According to ML-r²SCAN with HSE06 band edges, Se on As's site in Th3SbAs3 [P-1] (remark: further charges may be stable) has a (+/0) level relative to the valence band maximum of 0.45 eV.